Estimates, from a fitted model

compound | ML-estimated band gap E_g [eV]
Cu1.9Ni0.1O, 2.39
Cd0.02In0.98Te0.06As0.94, 0.56
NbAg3Br8, 2.04
LiAsNiO4, 4.21
KSr2Ta3O10, 3.79
Cu2ZnSnS0.55Se3.45 (I-4, tetragonal), 1.05
BaTa2P2O11, 4.03
Cd2Ti7O16 (cadmium titanium oxide) (P-4b2, tetragonal), 3.13